These calculated values have been blurred a little, so none is exact.

The metastable charge-state transition level (0/+) referenced to the VBM for an As atom occupying a Ge lattice site adjacent to the O vacancy in rutile GeO2, according to approximate HSE06, is about 3.27 eV.
The approximate r2SCAN value of the ΔE relative to the closest pair (lowest found, q = 0, d = 4.82 Å) for a F atom occupying an O lattice site adjacent to a La atom occupying a Zr lattice site in ordered Hf0.5Zr0.5O2 (Pc, alloy in an ordered configuration) is about 0.17 eV.
System: the Sc-for-Al or Sc-for-Ga substitution at the heterointerface of Al0.25Ga0.75As on (001)-oriented GaAs (1.56×10¹⁴ cm⁻²); functional: approximate r2SCAN; change in the band discontinuities ΔE_v and ΔE_c (Al0.25Ga0.75As minus GaAs): 0.0 eV.
Question: For Cu on Ga's site next to In on Ga's site in zinc-blende GaAs (F-43m), what is the ΔE relative to the closest pair (lowest found, q = -2, d = 5.67 Å) in approximate r2SCAN? Answer: about 0.00 eV.
